Estimates, from a fitted model

For each compound: ML-estimated thermal conductivity [W/mK]; ML-estimated compression modulus [GPa]; ML-estimated Debye characteristic temperature [kelvin]; ML-estimated melting point [K]; ML-estimated volume per atom [Å³]
Sm2Er2Lu2Se6O21 | 1.78 80 315 1383 14.53
calcium platinum oxide CaPt2O3 | 6.0 170 326 1684 12.55
Sc0.85Tm1.15Si2O7 | 5.1 160 567 2060 12.09
NaTbMo2O8 | 2.74 80 344 1408 13.70
nickel arsenide NiAs3 | 16.2 110 328 1014 17.59
sodium mercury telluride Na2Hg3Te4 | 0.412 25 120 833 30.8
strontium nickel sulfide SrNiS2 | 2.09 52 333 1490 20.1
BiInS3 | 0.82 44 213 1108 23.6